Rough figures, taken from calculations and perturbed at random

Cu2O (Pn-3m), Mg on Cu's site next to a vacancy of O
functional: approximate HSE
remark: Mg_Cu–v_O(+1) has rearranged away from the named sites
E<sub>b</sub> for Mg<sub>Cu</sub><sup>+1</sup> + Vac<sub>O</sub><sup>0</sup> -> (Mg<sub>Cu</sub>-Vac<sub>O</sub>)<sup>+1</sup> (positive = bound): 0.05 eV

sinoite (disilicon dinitride oxide), Vac<sub>Si</sub>–Vac<sub>N</sub>
functional: approximate HSE
remark: v_N–v_Si(-2) can rearrange into a lower defect; v_N–v_Si can rearrange into a lower defect; v_N(0) can rearrange into a lower defect; v_N can rearrange into a lower defect; the host may rearrange around v_Si(-2); v_Si can rearrange into a lower defect
E<sub>b</sub> for Vac<sub>N</sub><sup>0</sup> + Vac<sub>Si</sub><sup>-2</sup> -> (Vac<sub>N</sub>-Vac<sub>Si</sub>)<sup>-2</sup> (positive = bound): 5.17 eV

cubic Ge (germanium) (No. 227), Ti interstitial migration, diamond-cubic, +1 charge state, unpaired electrons: 3
functional: approximate r²SCAN
migration barrier for 3D percolation: 1.24 eV

zinc-blende indium phosphide, S<sub>P</sub>–O<sub>P</sub>
functional: approximate HSE
remark: the host may rearrange around O_P–S_P(0)
(+2/0) charge transition level above the VBM: 0.65 eV